Estimated by a model fitted to DFT

compound, symmetry, system, functional, result
zinc-blende GaSb, -, Nb on interstitial sites in charge state +2, ML-HSE06, migration barrier 1.67 eV
litharge-type SnO, -, Ti atom at an interstitial site in the +4 charge state, ML-r2SCAN, hopping barrier for long-range diffusion 1.07 eV
bixbyite In2O3, -, Ti_int in charge state +2, ML-predicted r2SCAN, migration enthalpy 1.58 eV
ZnTe, F-43m, "mobile interstitial Hf carrying total charge +3, zinc-blende", ML-r2SCAN, rate-limiting migration barrier 1.57 eV
ZnO, P63mc, "B migration by the interstitial mechanism, wurtzite, charge +1", ML-predicted r2SCAN, long-range migration barrier 1.11 eV
ZrO2, P21/c, "Ru migration by the interstitial mechanism, monoclinic, charge +2", surrogate r2SCAN, hopping barrier for long-range diffusion 3.54 eV
ZrSiO4, I41/amd, "Nb_i [+5], zircon-type", ML-r2SCAN, migration barrier 1.11 eV
Si, -, "Br_Si–V_Si complex in charge state 0, diamond-cubic", ML-estimated r2SCAN, activation energy for migration 1.77 eV